Output of a DFT surrogate for real and hypothetical materials.

ML-r²SCAN run on a-HfYSrOx (Hf:Y:Sr = 63:28:9) (remark: a learned potential made the glass) finished: zero-frequency dielectric constant = 18.4
ML-r²SCAN run on a-Ge–As–Se–S (12 at.% Ge, 14 at.% As, 62 at.% Se and 12 at.% S) (remark: a learned potential made the glass) finished: zero-frequency dielectric constant = 8.3
ML-r²SCAN run on a-Ge–As–Sb–Se (10 at.% Ge, 11 at.% As, 21 at.% Sb and 58 at.% Se) (remark: a learned potential made the glass) finished: zero-frequency dielectric constant = 15.6
ML-r²SCAN run on amorphous Al48Ba26Si26 oxynitride with 34% N (remark: a learned potential made the glass) finished: zero-frequency dielectric constant = 10.6
ML-r²SCAN run on amorphous B44Ga40Hf16 oxynitride with 45% N (remark: a learned potential made the glass) finished: zero-frequency dielectric constant = 10.8
ML-r²SCAN run on amorphous aluminum yttrium oxide (Al0.51Y0.49O1.5) (remark: a learned potential made the glass) finished: zero-frequency dielectric constant = 13.5
ML-r²SCAN run on a-HfTiLaOx (Hf:Ti:La = 65:18:17) (remark: a learned potential made the glass) finished: zero-frequency dielectric constant = 21.4
ML-r²SCAN run on a-Ge–As–Se–S (26 at.% Ge, 33 at.% As, 22 at.% Se and 19 at.% S) (remark: a learned potential made the glass) finished: zero-frequency dielectric constant = 12.1
ML-r²SCAN run on amorphous titanium lanthanum oxide (La/(Ti+La) = 0.19) (remark: a learned potential made the glass) finished: zero-frequency dielectric constant = 30.2
ML-r²SCAN run on a-Si-Al-Ba-O-N (cation ratio Si:Al:Ba = 56:36:8, N/(N+O) = 0.32) (remark: a learned potential made the glass) finished: zero-frequency dielectric constant = 7.8
ML-r²SCAN run on amorphous Nb80B20 oxide (remark: a learned potential made the glass) finished: zero-frequency dielectric constant = 19.3
ML-r²SCAN run on a-HfZrGeMgOx (Hf:Zr:Ge:Mg = 58:22:12:8) (remark: a learned potential made the glass) finished: zero-frequency dielectric constant = 18.2
ML-r²SCAN run on a-SiGePbOx (Si:Ge:Pb = 48:35:17) (remark: a learned potential made the glass) finished: zero-frequency dielectric constant = 6.71
ML-r²SCAN run on a-Ag–S (43 at.% Ag and 57 at.% S) (remark: a learned potential made the glass) finished: zero-frequency dielectric constant = 16.9
ML-r²SCAN run on a-Fe–Zr–Te (18 at.% Fe, 13 at.% Zr and 69 at.% Te) (remark: a learned potential made the glass) finished: zero-frequency dielectric constant = 24.4
ML-r²SCAN run on a-InZnGeOx (In:Zn:Ge = 60:33:7) (remark: a learned potential made the glass) finished: zero-frequency dielectric constant = 14.8
ML-r²SCAN run on amorphous As48Hf19Ga19Sn14 oxide (remark: a learned potential made the glass) finished: zero-frequency dielectric constant = 10.7
ML-r²SCAN run on a-HfMgSiOx (Hf:Mg:Si = 57:28:15) (remark: a learned potential made the glass) finished: zero-frequency dielectric constant = 14.4
ML-r²SCAN run on a-TiHfTaSiOx (Ti:Hf:Ta:Si = 31:24:23:22) (remark: a learned potential made the glass) finished: zero-frequency dielectric constant = 15.1
ML-r²SCAN run on amorphous Zr56Hf44 oxynitride with 35% N (remark: a learned potential made the glass) finished: zero-frequency dielectric constant = 26.3
ML-r²SCAN run on amorphous hafnium yttrium lanthanum oxide (Y/(Hf+Y+La) = 0.16, La/(Hf+Y+La) = 0.06) (remark: a learned potential made the glass) finished: zero-frequency dielectric constant = 19.6
ML-r²SCAN run on a-ZnSiAlOx (Zn:Si:Al = 63:26:11) (remark: a learned potential made the glass) finished: zero-frequency dielectric constant = 9.4
ML-r²SCAN run on a-Ti–Ba–S (44 at.% Ti, 12 at.% Ba and 44 at.% S) (remark: a learned potential made the glass) finished: zero-frequency dielectric constant = 17.0
ML-r²SCAN run on amorphous Ti36Zr30Al29Si5 oxide (remark: a learned potential made the glass) finished: zero-frequency dielectric constant = 18.7